Surrogate-model predictions

diamond-cubic Ge (space group Fd-3m), Cd_Ge-N_Ge complex | ML-estimated HSE06 | pair binding energy for a Fermi level at mid-gap: 1.61 eV
4H-SiC, substitutional Al on the Si sublattice next to N substituting for C | ML-HSE06 | binding energy (positive if they attract) (Al_Si(-1) + N_C(+1) → Al_Si–N_C(0)): 0.96 eV
diamond cubic Si, Pt at a Si site next to a K atom at an interstitial site | ML-predicted HSE06 | complex binding energy, Pt_Si(-1) + K_i(+1) → Pt_Si–K_i(0): 0.62 eV
wurtzite GaN (space group P63mc), Hf atom occupying a Ga site paired with Te substituting for N | estimated HSE06 | energy gain upon Hf_Ga(+1) + Te_N(+1) → Hf_Ga–Te_N(+2): -0.57 eV
bulk 2H-MoS2, As on Mo's site next to Ga on Mo's site | surrogate HSE06 | binding energy of the complex formed via As_Mo(0) + Ga_Mo(-1) → As_Mo–Ga_Mo(-1): 0.54 eV
Hf0.5Zr0.5O2 in hafnia's polar orthorhombic form, with Hf and Zr in alternate (001) planes, V_Hf vacancy beside substitutional Sr on the Zr sublattice | ML-estimated HSE06 | binding energy (positive if they attract) (between neutral defects): 1.84 eV
monoclinic Ga2O3, vanadium interstitial complexed with a substitutional zirconium impurity at the gallium site | surrogate HSE | pairing energy (> 0 is attractive) for (Zr_Ga-vanadium_i)^•••• from Zr_Ga^• + vanadium_i^•••: -1.1 eV
α-Al2O3 (space group R-3c), Mg_Al-Li_i pair | surrogate HSE06 | stabilization energy of the pair in Mg_Al(-1) + Li_i(+1) → Mg_Al–Li_i(0): 0.59 eV
InGaZnO4 (space group P2/m), Sn replacing a Zn atom beside Si on the O site, an ordered alloy | estimated HSE06 | neutral-state association energy: 3.21 eV
orthorhombic Si2N2O, interstitial Li atom with one Na atom in place of a host Si atom as its nearest neighbour | surrogate HSE06 | energy gain upon Na_Si(-3) + Li_i(+1) → Na_Si–Li_i(-2): 3.08 eV
monoclinic HfO2, complex of Ag on the Hf site and Te on the O site | ML-predicted HSE06 | energy lowering upon pairing, Ag_Hf(-1) + Te_O(+2) → Ag_Hf–Te_O(+1): 3.91 eV
α-quartz SiO2, 1NN complex of a single Si interstitial with the As_Si substitutional defect | ML-HSE06 | association energy for As_Si(-1) + Si_i(+2) → As_Si–Si_i(+1): 5.03 eV
zinc-blende InP, 1NN complex of one Zn atom in place of a host In atom with As on the In sublattice | surrogate HSE06 | binding energy (positive if they attract) (As_In(0) + Zn_In(-1) → As_In–Zn_In(-1)): 0.06 eV
2H-WS2, nearest-neighbor pair of a F_i interstitial and substitutional Re on the W sublattice | ML-HSE06 | complex binding energy for total charge 0: 0.4 eV
wurtzite ZnO, F in place of one O atom paired with Hf at a Zn site | ML-predicted HSE06 | complex binding energy for total charge +1: -0.76 eV
diamond (C), one Ge atom in place of a host C atom in the first coordination shell of one Be atom in an interstitial position | ML-predicted HSE06 | binding energy (positive if they attract) (Ge_C(0) + Be_i(+1) → Ge_C–Be_i(+1)): -0.12 eV
w-AlN, Sr_Al-Y_Al pair | ML-estimated HSE06 | binding energy (positive if they attract) (Sr_Al(-1) + Y_Al(0) → Sr_Al–Y_Al(-1)): -0.04 eV
β-Si3N4 (space group P63/m), complex of one Sn atom in place of a host Si atom and substitutional Zr on the Si site at nearest-neighbour separation | estimated HSE06 | binding energy of the complex formed via Sn_Si(0) + Zr_Si(0) → Sn_Si–Zr_Si(0): -0.09 eV
bixbyite In2O3, substitutional N on the O site immediately neighbouring one Ba atom in place of a host In atom | ML-predicted HSE06 | binding energy (positive if they attract) (Ba_In(-1) + N_O(+1) → Ba_In–N_O(0)): 0.73 eV
monoclinic ZrO2, In in place of one Zr atom beside Cl on the O site | estimated HSE06 | binding energy (positive if they attract) (Cl_O(-1) + In_Zr(-1) → Cl_O–In_Zr(-2)): 0.9 eV
anatase TiO2 (space group I41/amd), complex of B replacing a Ti atom and Cl on the O site | ML-estimated HSE06 | fixed-charge binding energy (q = 0): 1.21 eV
ceria (CeO2) (space group Fm-3m), Mn interstitial and a vacancy left by a missing Ce atom side by side | surrogate HSE06 | binding energy associated with v_Ce(-1) + Mn_i(+4) → v_Ce–Mn_i(+3): 4.08 eV
cuprite Cu2O, Ti on Cu's site next to interstitial H | ML-predicted HSE06 | charge-conserving binding energy for Ti_Cu(+1) + H_i(-1) → Ti_Cu–H_i(0): 1.08 eV
cubic GaSb, 1NN complex of substitutional Ga on the Sb site with one N atom in place of a host Sb atom | estimated HSE06 | binding energy for E_F pinned at the valence band's top: 0.24 eV
ZrSiO4 (space group I41/amd), nearest-neighbor pair of As in place of one O atom and Al on the Zr site | surrogate HSE06 | binding energy (positive if they attract) (Al_Zr(-1) + As_O(+3) → Al_Zr–As_O(+2)): 2.97 eV
tetragonal SrTiO3, Zr_Sr-N_i pair | ML-HSE06 | reaction energy gain for Zr_Sr(+1) + N_i(-1) → Zr_Sr–N_i(0): 0.58 eV